BaPB4 (space group Pbam); ML-r2SCAN; net magnetization: 0.000 μ_B/atom